Predictions of a model fitted to DFT for materials that may not exist (not first-principles results).

NdVO4 in I41/a, (114) surface | an ML model of the study of adsorption in HSE06 (starting from r2SCAN's structures) | CO adsorption energy (HSE06): -0.40 eV
ScNbO4 (110) [P2/c]/Ca3BiN (110) [Pm-3m] stack | ML-r2SCAN+rVV10 (remark: this method failed a lab check) | work of separation (WoS): 1.12 J/m2